Within ML-r2SCAN with HSE06 band edges, a substitutional Li impurity at the Mg site (LiMg) in MgSe2O5 [Pbcn] (under the most favorable growth conditions for the defect) (remark: further charges may be stable) is found to have a ΔHf (EF = E_VBM + Eg/2) of -0.25 eV.

Within ML-r²SCAN, Mg7FeCoNi7H32 [R-3m] is found to have a shear modulus of 51 GPa.